Note: every value here is a machine-learned estimate of the named method's result; none was calculated or measured. Some random noise has been added.

What does ML-estimated HSE06 give for the sequential binding energy (energy with which the preformed neutral cluster holds one further neutral interstitial) of a single Ni interstitial held at a vacant site bordered by four Bi in substitutional positions in germanium? 0.7 eV.
ML-estimated HSE06 neutral-pair binding energy for an extra Hf atom between lattice sites and one Ag atom in place of a host Ge atom in adjacent positions in the germanium lattice: 2.1 eV.
Note on the vacancy-dopant cluster SeAs2V in silicon: total neutral-cluster binding energy with ML-estimated HSE06 is about 6.11 eV.
The ML-estimated HSE06 prediction for the defect-pair binding energy of Au on a host lattice site directly beside one Pd atom in place of a host Si atom in Si (Fd-3m) (remark: all defects neutral) is about 0.7 eV.
Q: What is the ML-estimated HSE06 pair stabilization energy (energy saved by combining two neutral defects into a neutral complex) for the S_i defect with an extra vanadium atom between lattice sites as its nearest neighbour in Ge (Fd-3m)? A: about 1.2 eV.
In this work, the neutral binding energy (referenced to the two isolated neutral defects, positive if pairing is favoured) for a defect pair in silicon with the Sb-on-Si substitution next to Na substituting for Si at the ML-estimated HSE06 level is 1.91 eV.
Note on one Mg atom in place of a host Ge atom with the F-on-Ge substitution as its nearest neighbour in germanium: binding energy (energy released when two neutral defects form a neutral pair) with ML-estimated HSE06 is 3.0 eV.
ML-estimated HSE06 puts the pair stabilization energy (energy saved by combining two neutral defects into a neutral complex) for a substitutional Ga atom and a single C interstitial on neighbouring sites in Ge (Fd-3m) at 0.8 eV.
ML-estimated HSE06 predicts the association energy (energy released on pairing, with all species neutral) for SiGe (F-43m) containing one vanadium atom in an interstitial position and Ga at a site normally held by Si as nearest neighbours to be about 1.46 eV.
In the ML-estimated HSE06 description of one Li atom in an interstitial position held at a vacancy with one Sn on neighbouring lattice sites in germanium, the attachment energy (one extra neutral interstitial joining a neutral cluster, positive if bound) is 1.47 eV.
Result for the nearest-neighbour configuration of one Be atom in place of a host Si atom and one Co atom in place of a host Si atom in silicon (remark: all defects neutral), ML-estimated HSE06 level, defect-defect binding energy: 0.5 eV.
